A fitted model's guesses for real and hypothetical materials (not first-principles results):

C<sub>2</sub>H<sub>6</sub>OSe [#2] / ML-r2SCAN+rVV10 / mean electron effective mass 1.26 electron masses
Ca<sub>0.5</sub>Pb<sub>0.5</sub>Hf<sub>0.5</sub>Ti<sub>0.5</sub>O<sub>3</sub>/potassium niobate interface, strained to KTa<sub>0.5</sub>Nb<sub>0.5</sub>O<sub>3</sub> (001) / an ML model of a dielectric-dependent hybrid+SOC (remark: this method failed a lab check) / hole barrier from the first layer into the second 1.07 eV
La2O3 [P-3m1], V on La's site, in the growth that favours it most / ML-r2SCAN with HSE06 band edges (remark: further charges may be stable) / formation energy with Fermi level in mid gap 1.24 eV
silver aluminum selenide [#166], V<sub>Ag</sub> migration, path: the easiest / ML-r2SCAN on a learned potential's paths / migration barrier 0.21 eV
Tl2Cd6Ge3S13 [Cm] / ML-r2SCAN / predicted band gap 2.37 eV
NdPt<sub>2</sub> (111) [Fd-3m] on strontium zirconate (110) [Pm-3m] / ML-r2SCAN+rVV10 with HSE06 band edges (remark: this method failed a lab check; 4f levels left out) / electron barrier 0.87 eV
gadolinium fluoride [#62] / ML-HSE06+D3 / formation energy -3.92 eV per atom
NaFrC<sub>6</sub>H<sub>3</sub>F<sub>5</sub> (100) surface [#4], from the bulk band edges / ML-HSE06 / ionization potential 6.07 eV
GaSb [Cm], (111) surface / ML-r2SCAN+rVV10 / surface energy 0.68 J/m²
Be2GeZrN4 [Pc], (010) surface / ML-r2SCAN+rVV10 / ionization potential 5.21 eV
C26H32Cl2N4NiO2 [P-1] / ML-r2SCAN+rVV10 / hole mass 18.9 m_e
thorium (111) [Fm-3m]/potassium peroxide (110) [Cmce] junction / ML-r2SCAN+rVV10 (remark: this method failed a lab check) / work of separation 2.80 J/m²
Ta4MoIr5 [P4/mmm], (111) surface / ML-r2SCAN / surface energy 2.82 J/m²
CuYBaGeTe<sub>4</sub> [#144] / ML-HSE06 / predicted band gap 1.39 eV
Ru<sub>6</sub>Ir<sub>2</sub>Sn<sub>3</sub>Ga<sub>3</sub>La<sub>2</sub> [#156] / ML-r2SCAN / formation energy -0.40 eV per atom
SrGe2O5 [C2/c] / ML-r2SCAN / bulk modulus 133 GPa
BiBa<sub>2</sub>O<sub>4</sub> [#1], interstitial hydrogen (H<sub>i</sub>), under the most favorable growth conditions for the defect / ML-r2SCAN with HSE06 band edges (remark: further charges may be stable) / formation energy with Fermi level in mid gap 0.67 eV
amorphous SiO<sub>2</sub>/HfO<sub>2</sub> gate stack with 75% Eu–25% Ge oxide dipole layer / ML-r2SCAN (remark: a learned potential made the glass; this method failed a lab check; the HfO2 is largely crystalline) / threshold shift -0.363 V
C<sub>7</sub>H<sub>14</sub>Y<sub>4</sub>O<sub>5</sub>Bi [#1] / ML-HSE06 / predicted band gap 2.56 eV
tantalum hafnium silicon zirconium oxide glass (Ta<sub>0.75</sub>Hf<sub>0.1</sub>Si<sub>0.08</sub>Zr<sub>0.07</sub>O<sub>2.375</sub>) / ML-r2SCAN+rVV10 (remark: a learned potential made the glass) / formation energy -3.12 eV/atom
GaAs0.3125P0.6875/In0.125Al0.875As on InP(001) / ML-HSE06+SOC (remark: this method failed a lab check) / electron barrier from the first layer into the second 0.28 eV
GaAs<sub>0.75</sub>P<sub>0.25</sub>/Al<sub>0.375</sub>Ga<sub>0.625</sub>As interface, strained to GaAs<sub>0.8125</sub>P<sub>0.1875</sub> (001) / ML-HSE06+SOC (remark: this method failed a lab check) / hole barrier from the first layer into the second 0.09 eV
Cmc21 Rb2Se3(110) on C2/m As2Te3(100) / ML-r2SCAN+rVV10 with HSE06 band edges / valence offset (film less substrate) -0.17 eV
CuIr<sub>3</sub>La<sub>6</sub> [#11] / ML-r2SCAN / predicted band gap 0.00 eV